Estimated by a model fitted to DFT

Task: estimate the ML-predicted HSE06 result for interstitial Li next to interstitial O in monoclinic HfO2 (P21/c).
Answer: pairing energy (Fermi level at the conduction band minimum, positive means attraction) 0.44 eV

Q: What does ML-estimated HSE06 give for the P_Si-Sn_Si associate in 3C-SiC (F-43m, No. 216)?
A: The pairing energy (Fermi level at the valence band maximum, positive means attraction) is 0.02 eV.

Q: What does estimated HSE06 give for the B_Zr-Si_Hf associate in ordered Hf0.5Zr0.5O2 (Pc, No. 7) (ordered mixed crystal)?
A: The pairing energy (Fermi level at the host's own trapped hole's level, positive means attraction) is 0.81 eV.

Q: What does ML-estimated HSE06 give for the Mg_Ga-Y_Ga associate in GaN?
A: The pairing energy (neutral pair from neutral constituents, positive means attraction) is 0.08 eV.